ML estimates for possibly hypothetical materials (not first-principles results)

ML-r²SCAN predicts that monoclinic strontium aluminum nitride (Sr3Al2N4) [P21/c, no. 14] has a frequency of the strongest IR mode of 545 1/cm.
ML-r²SCAN predicts that tetragonal sodium zinc vanadium oxide (NaZnVO4) [I-4, no. 82] has a frequency of the strongest IR mode of 807 1/cm.